Surrogate-model predictions

Crystal & Case & Method & Complex binding energy with E_F at the host's own trapped hole's level [eV] \\
\hline
monoclinic HfO2 & complex of a La atom occupying a Hf site and an O atom at an interstitial site & ML-HSE06 & 0.62 \\